{"formula": "junction between InGaSb (In fraction 0.625) and InAlSb (In fraction 0.25) (substrate: GaSb(001))", "xc": "ML-HSE06+SOC", "remark": "this method failed a lab check", "CBO (second layer relative to the first layer) [eV]": 0.6}
{"formula": "junction between InGaAs (In fraction 0.3125) and GaAsP (P fraction 0.4375) (substrate: GaAs(001))", "xc": "ML-HSE06+SOC", "remark": "this method failed a lab check", "CBO (second layer relative to the first layer) [eV]": 0.5}
{"formula": "junction between SiGe (Ge fraction 0.5) and SiGe (Ge fraction 0.28125) (substrate: GaAs(001))", "xc": "ML-HSE06+SOC", "remark": "this method failed a lab check", "CBO (second layer relative to the first layer) [eV]": -0.2}
{"formula": "junction between ZnCdSe (Zn fraction 0.25) and AlPSb (Sb fraction 0.625) (substrate: GaAs(001))", "xc": "ML-HSE06+SOC", "remark": "this method failed a lab check", "CBO (second layer relative to the first layer) [eV]": 0.6}
{"formula": "Hg0.1875Mg0.8125Se/Hg0.25Zn0.125Mg0.625Se on InP(110)", "xc": "ML-HSE06+SOC", "remark": "this method failed a lab check", "CBO (second layer relative to the first layer) [eV]": -0.2}
{"formula": "junction between ZnCdSe (Zn fraction 0.5) and AlGaAs (Al fraction 0.625) (substrate: In0.25Al0.75As(001))", "xc": "ML-HSE06+SOC", "remark": "this method failed a lab check", "CBO (second layer relative to the first layer) [eV]": 0.7}
{"formula": "junction between InGaAs (In fraction 0.4375) and In0.1875Al0.5Ga0.3125P0.1875Sb0.8125 (substrate: In0.625Al0.375As(001))", "xc": "ML-HSE06+SOC", "remark": "this method failed a lab check", "CBO (second layer relative to the first layer) [eV]": 1.0}
{"formula": "junction between InAlAs (In fraction 0.8125) and AlAs (substrate: GaAs(001))", "xc": "ML-HSE06+SOC", "remark": "this method failed a lab check", "CBO (second layer relative to the first layer) [eV]": 0.5}
{"formula": "junction between InGaAs (In fraction 0.1875) and AlAs (substrate: MgS(110))", "xc": "ML-HSE06+SOC", "remark": "this method failed a lab check", "CBO (second layer relative to the first layer) [eV]": 0.2}
{"formula": "junction between InGaAs (In fraction 0.25) and In0.5Ga0.5As0.75Sb0.25 (substrate: InP(001))", "xc": "ML-HSE06+SOC", "remark": "this method failed a lab check", "CBO (second layer relative to the first layer) [eV]": 0.0}
{"formula": "Si0.46875Ge0.53125/Si0.75Ge0.25 on Si(001)", "xc": "ML-HSE06+SOC", "remark": "this method failed a lab check", "CBO (second layer relative to the first layer) [eV]": -0.1}
{"formula": "junction between InGaP (In fraction 0.5) and ZnSe (substrate: ZnSe(001))", "xc": "ML-HSE06+SOC", "remark": "this method failed a lab check", "CBO (second layer relative to the first layer) [eV]": 0.0}
{"formula": "junction between HgMgS (Hg fraction 0.1875) and Si (substrate: Si0.5Ge0.5(001))", "xc": "ML-HSE06+SOC", "remark": "this method failed a lab check", "CBO (second layer relative to the first layer) [eV]": -0.3}
{"formula": "junction between In0.875Ga0.125As0.5625Sb0.4375 and InAlAs (In fraction 0.8125) (substrate: Ge(110))", "xc": "ML-HSE06+SOC", "remark": "this method failed a lab check", "CBO (second layer relative to the first layer) [eV]": 0.2}
{"formula": "junction between SiGe (Ge fraction 0.4375) and In0.5Al0.3125Ga0.1875P (substrate: Si0.5Ge0.5(001))", "xc": "ML-HSE06+SOC", "remark": "this method failed a lab check", "CBO (second layer relative to the first layer) [eV]": 0.3}
{"formula": "junction between InGaAs (In fraction 0.25) and AlGaAs (Al fraction 0.5) (substrate: GaAs(110))", "xc": "ML-HSE06+SOC", "remark": "this method failed a lab check", "CBO (second layer relative to the first layer) [eV]": 0.6}
{"formula": "junction between GaSb and Al0.875Ga0.125As0.375Sb0.625 (substrate: AlAs0.75Sb0.25(001))", "xc": "ML-HSE06+SOC", "remark": "this method failed a lab check", "CBO (second layer relative to the first layer) [eV]": -0.1}
{"formula": "junction between InGaP (In fraction 0.1875) and In0.5Al0.5As0.375P0.625 (substrate: GaAs(001))", "xc": "ML-HSE06+SOC", "remark": "this method failed a lab check", "CBO (second layer relative to the first layer) [eV]": 0.0}
{"formula": "junction between In0.75Ga0.25As0.875Sb0.125 and AlAsSb (Sb fraction 0.8125) (substrate: InAs(001))", "xc": "ML-HSE06+SOC", "remark": "this method failed a lab check", "CBO (second layer relative to the first layer) [eV]": 1.3}
{"formula": "junction between AlAs and InAlAs (In fraction 0.125) (substrate: GaAs(110))", "xc": "ML-HSE06+SOC", "remark": "this method failed a lab check", "CBO (second layer relative to the first layer) [eV]": 0.0}
{"formula": "In0.25Ga0.75As/In0.4375Al0.0625Ga0.5As0.875Sb0.125 on AlAs0.5625Sb0.4375(001)", "xc": "ML-HSE06+SOC", "remark": "this method failed a lab check", "CBO (second layer relative to the first layer) [eV]": 0.0}
{"formula": "junction between InGaSb (In fraction 0.1875) and Al0.0625Ga0.9375As0.3125Sb0.6875 (substrate: GaSb(001))", "xc": "ML-HSE06+SOC", "remark": "this method failed a lab check", "CBO (second layer relative to the first layer) [eV]": -0.2}
{"formula": "junction between AlGaN (Al fraction 0.875) and CdZnO (Cd fraction 0.125) (substrate: GaN(0001))", "xc": "ML-HSE06+SOC", "remark": "this method failed a lab check", "CBO (second layer relative to the first layer) [eV]": -1.6}
{"formula": "junction between GaPSb (Sb fraction 0.625) and GaAsP (P fraction 0.875) (substrate: GaAs(001))", "xc": "ML-HSE06+SOC", "remark": "this method failed a lab check", "CBO (second layer relative to the first layer) [eV]": -0.2}